Neural-network predictions for possibly hypothetical materials.

When amorphous Zr₀.₅₃Ti₀.₄₁Ca₀.₀₆O₁.₉₄ is calculated with ML-r2SCAN+rVV10 (remark: a learned potential made the glass), the tensile modulus is 128 GPa.
When amorphous Ge₀.₁As₀.₁₃Se₀.₄₉S₀.₂₈ is calculated with ML-r2SCAN+rVV10 (remark: a learned potential made the glass), the tensile modulus is 12.5 GPa.
We ran ML-r2SCAN+rVV10 on amorphous Ti59Hf41 oxide (remark: a learned potential made the glass) and found that its tensile modulus is 134 GPa.
We ran ML-r2SCAN+rVV10 on amorphous HfSiOxNy (Hf:Si = 77:23, O:N = 58:42) (remark: a learned potential made the glass) and found that its tensile modulus is 155 GPa.
When amorphous SiMgTiOxNy (Si:Mg:Ti = 89:6:5, O:N = 35:65) is calculated with ML-r2SCAN+rVV10 (remark: a learned potential made the glass), the tensile modulus is 187 GPa.
When amorphous Se69Al31 oxynitride with 48% N is calculated with ML-r2SCAN+rVV10 (remark: a learned potential made the glass), the tensile modulus is 62 GPa.
We ran ML-r2SCAN+rVV10 on amorphous Fe₀.₆₉Y₀.₂₂As₀.₀₉ (remark: a learned potential made the glass) and found that its tensile modulus is 88 GPa.
When amorphous La57Si43 oxide is calculated with ML-r2SCAN+rVV10 (remark: a learned potential made the glass), the tensile modulus is 77 GPa.